Estimated by a model fitted to DFT

crystal & theory & remark & ideal work of separation (W_sep) [J m⁻²] \\
\hline
rhombohedral RbLaS₂(0001)/hexagonal SrAgP(0001) & estimated r2SCAN+rVV10 & - & 1.3 \\
ZrSi2-type hafnium digermanide (010)/trigonal silver subfluoride (101̄0) & estimated r2SCAN+rVV10 & - & 2.4 \\
cubic ruthenium monosilicide (100)/tetragonal Sr₄P₂O(001) & estimated r2SCAN+rVV10 & - & 2.1 \\
P63/mmc RhTe(10-10) on P3121 BaZnO2(01-12) & estimated r2SCAN+rVV10 & this method failed a lab check: work of separation & 0.8 \\
Pm-3m BaNbO3(100) on P-6m2 WN(10-10) & estimated r2SCAN+rVV10 & - & 2.4 \\
F-43m AlSb(100) on Pca21 PtGeSe(010) & estimated r2SCAN+rVV10 & - & 1.2 \\
monoclinic cobalt monogermanide (100)/hexagonal niobium nitride (101̄0) & estimated r2SCAN+rVV10 & - & 1.9 \\
cubic titanium nickel tin (100)/orthorhombic antimony trisulfide (100) & estimated r2SCAN+rVV10 & - & 1.5 \\